ML-r2SCAN meta-GGA predicts that CuPtAu (space group C2/m, No. 12) has a permittivity at 633 nm (ε2) of 19.0.
ML-r2SCAN meta-GGA predicts that Y3Sc2Se3O2 (space group P63/mmc, No. 194) has a permittivity at 633 nm (ε2) of 8.2.